* tetragonal CaHgSe2 (space group I-42d): ML-r2SCAN (remark: without LO-TO splitting) highest phonon wavenumber at q = 0 (without LO–TO splitting) 229 cm^-1